Machine-learning estimates, not calculations

Calculations on Al2O3 (100) (C2/m) on top of TlBr (110) (Pm-3m) with estimated r²SCAN+rVV10 yield a work of separation of 0.5 J/m².

Calculations on Li (110) on an Al2O3 (0001) (corundum structure) substrate with estimated r²SCAN+rVV10 (remark: this method failed a lab check: a work of adhesion's change between two substrates) yield a work of separation of 2 J/m².